Estimates from a network trained on simulations for real and hypothetical materials (not simulated directly)

| Crystal | Space group | Case | Method | E_f [eV] |
|---|---|---|---|---|
| Zn2Si | Fm-3m | neutral Zn vacancy, Zn-rich | ML-r2SCAN | 0.20 |
| Co3Mn5 | Cmmm | neutral Co vacancy defect, Co-rich | ML-r2SCAN | 2.16 |
| InSb2Se | Cm | neutral Se vacancy defect, Se-rich | ML-r2SCAN | 1.85 |
| Zr16Nb3C19 | R-3 | neutral C vacancy, C-rich | ML-r2SCAN | 0.43 |
| B4HfV2 | Immm | neutral B vacancy defect, B-rich | ML-r2SCAN | 2.88 |
| MoN | Fm-3m | neutral N vacancy defect, N-rich | ML-r2SCAN | 1.06 |
| Cr2ZrAl | Fm-3m | neutral Zr vacancy, Zr-rich | ML-r2SCAN | 1.80 |
| O11RbUV3 | R-3c | neutral O vacancy defect, O-rich | ML-r2SCAN | 3.23 |